Properties predicted by machine learning for possibly hypothetical materials

Within an ML model of the study of adsorption in HSE06 (starting from r²SCAN's structures), TaCN3(12-31) (space group P63/m) is found to have a ΔE_H* (HSE06) of -0.05 eV.
Within ML-r²SCAN, the (104) surface of Ag4SbSe (space group P4/mmm) is found to have a r²SCAN adsorption energy of CO of -0.40 eV.
Within ML-r²SCAN, SrRu2Bi2(001) (space group I4/mmm) is found to have a r²SCAN adsorption energy of NH3 of -0.63 eV.
Within an ML model of the study of adsorption in HSE06+D4 (starting from r²SCAN's structures), ZnIn2HfN4(110) (space group Pmn21) is found to have a ΔE_ads of H (HSE06-D4) of -0.87 eV.
Cu5In3(20-1) (space group C2/c) was studied in an ML model of the study of adsorption in HSE06+D4 (starting from r²SCAN's structures), where its ΔE_ads of S (HSE06-D4) equals -1.24 eV.
Within an ML model of the study of adsorption in HSE06 (starting from r²SCAN's structures), Ca2RhN2(10-1) (space group C2/m) is found to have an energy of adsorption of OH from the Heyd–Scuseria–Ernzerhof (HSE06) functional of -0.65 eV.
Within ML-r²SCAN, Ho3Ge2Si3(0001) (space group P-62c) is found to have a meta-GGA (r2SCAN) adsorption energy for *H of -0.61 eV.
Sr3Ca3Sn2Pt16(11-26) (space group R3m) was studied in an ML model of the study of adsorption in HSE06 (starting from r²SCAN's structures), where its ΔE_H* (HSE06) equals -0.93 eV.
Within ML-r²SCAN, Sr7Ca3ZnCu4Au2(001) (space group P4mm) is found to have a r²SCAN adsorption energy of OH of -2.13 eV.
LaPdGa3(100) (space group I-4m2) was studied in ML-r²SCAN, where its r²SCAN adsorption energy of NH3 equals -0.84 eV.
Within ML-r²SCAN, the (11-1) surface of Ba4SnGe (space group C2/c) is found to have a r²SCAN adsorption energy of CO of -1.27 eV.
Si3Se2(121) (space group P4/m) was studied in ML-RPBE, where its DFT-RPBE OH adsorption energy equals -0.59 eV.
Within ML-BEEF-vdW, on RPBE's structures, Cd3IrRu(120) (space group I4/m) is found to have a H adsorption energy (BEEF-vdW) of -0.44 eV.
BaBi2P(100) (space group Pm-3m) was studied in ML-RPBE, where its DFT-RPBE OH adsorption energy equals -0.35 eV.
PtSn(11-1) (space group C2/m) was studied in an ML model of the study of adsorption in HSE06 (starting from r²SCAN's structures), where its ΔE_S* (HSE06) equals -0.29 eV.
Nb4CAs2(100) (space group I4/mmm) was studied in ML-r²SCAN, where its meta-GGA (r2SCAN) adsorption energy for *S equals -3.02 eV.